Crystal  Functional  Interface energy [J m⁻²]
CrP2/AlGaN2(000-1) interface  ML-r2SCAN meta-GGA  1.92
PtIn2/Si(001) interface, with As segregated at the interface  ML-r2SCAN meta-GGA  0.77
Y2Au/β-Ga2O3(100) interface  ML-r2SCAN meta-GGA  -5.41
IrTe2/CdSe(10-10) interface  ML-r2SCAN meta-GGA  0.65
ScGa2/α-Ga2O3(0001) interface  ML-r2SCAN meta-GGA  -1.66
HfRu/BAs(001) interface  ML-r2SCAN meta-GGA  1.16
Pd3P/InAlAs2(001) interface  ML-r2SCAN meta-GGA  0.53
PdSi/O-terminated diamond(111) interface  ML-r2SCAN meta-GGA  -4.21
Ni2Ge/AlGaN2(0001) interface  ML-r2SCAN meta-GGA  1.73
MgPd/ZnSe(001) interface  ML-r2SCAN meta-GGA  0.33
TiAl2/ZnSe(110) interface  ML-r2SCAN meta-GGA  0.83
Ni3Sb on InAlAs2(110)  ML-r2SCAN meta-GGA  0.68